Formula; Space group; Functional; Estimated min. direct gap [eV]
InGeTaO5; #2; ML-r²SCAN; 2.32